Approximate values: calculated results with some random noise added.

If you need the metastable trap level Et − Ev (0/-1) for a Ba dopant on a Hf site next to a Ta dopant on a Hf site in monoclinic HfO₂, approximate DFT-r2SCAN gives about 0.9 eV.
Based on approximate r2SCAN+rVV10, the W_sep for Fm-3m ScSe(100) on P4/mmm CoPt(001) is estimated at 3.16 J/m².
If you need the energy of segregation to the interface from within GaAs for the fluorine interstitial at the interface between Al₀.₂₅Ga₀.₇₅As and the GaAs(001) substrate (0.78×10¹⁴/cm²), approximate DFT-r2SCAN gives about -0.55 eV.
Density functional theory with approximate DFT-r2SCAN puts the migration energy along [0 1 0] for Ca migration by the interstitial mechanism in Al2O3 (C2/m, θ-phase, charge +2) at about 0.50 eV.
The approximate r2SCAN+rVV10 with HSE06 band edges prediction for the conduction-band edge of the film above that of the substrate of a rhombohedral SrCN₂(01-12)/cubic La₂O₃(110) junction is 0.68 eV.
Method: approximate r2SCAN+rVV10 with HSE06 band edges; property: valence-band edge of the film above that of the substrate; structure: F-43m AlSb(110) on F-43m InAs(110); value: about 0.0 eV.
Within approximate DFT-r2SCAN, the upper limit of the migration energy for three-dimensional diffusion for vacancy-mediated Zn diffusion on the Be sublattice in wurtzite BeO (P6₃mc, doubly negative) comes to 1.59 eV.
Evaluating the metastable trap depth Ec − Et (+1/0) for S on O's site next to Sr on Hf's site in monoclinic HfO2 (P21/c) with approximate DFT-HSE06 gives about 3.27 eV.
Entry for Al₀.₅Ga₀.₅As on (001) GaAs with O substitution for As at the interface (1.56×10¹⁴/cm²): approximate DFT-r2SCAN energy of the As-site substitutional defect in the first atomic layer on the GaAs side, relative to the primary interface site = about 0.62 eV.
Applied to a N dopant on an O site next to a N dopant on an O site in rock salt MgO, approximate DFT-HSE06 gives the pair binding energy (positive = bound) for neutral defects as -0.32 eV.
Our approximate r2SCAN+rVV10 with HSE06 band edges estimate of the valence-band edge of the bottom layer above that of the top layer for MoSeTe/ZrSeS bilayer (remark: unreliable, as it has next to no gap; this method failed a lab check: barrier for holes) is -1.5 eV.
Question: For the Mo Σ5(310) GB with O inserted into cavity 3, what is the per-defect segregation energy in approximate LDA (VASP, on a learned potential's structure, mesh ang: 32)? Answer: about -2.48 eV.
For the copper interstitial at the interface between In₀.₂₅Ga₀.₇₅As and the GaAs(001) substrate (0.78×10¹⁴/cm²), the energy of segregation to the interface from within GaAs expected from approximate DFT-r2SCAN is -0.20 eV.
With approximate DFT-HSE06, the pair binding energy (positive = bound) for neutral defects for Ge on Y's site next to N on O's site in cubic Y2O3 (Ia-3) is 3.03 eV.
Note that the approximate DFT-r2SCAN band line-up shift (Si₀.₅Ge₀.₅ minus Si) for the Si₀.₅Ge₀.₅/Si(111) heterostructure with an interfacial Ge or Si atom replaced by Pb (1.95×10¹⁴/cm²) (remark: the alloy is an ordered stand-in) is 0.00 eV.
